Estimates, from a fitted model

# ML-estimated volume per atom [Å³]; ML-estimated Debye temperature θ_D [K]
As₃Ba₂O₁₁V: 14.81, 349
Sr₃In₂P₄Se₁₆ (Pbcn): 27.3, 188
Ce₃Si₂O₈Cl: 14.30, 431
TcF: 13.66, 299
IrCuKSe₃: 22.9, 181
Sn₂H₁₈C₆S: 10.98, 223
NbAg3S4: 25.1, 182
Ti₂Na₃ (R3̄m): 29.4, 225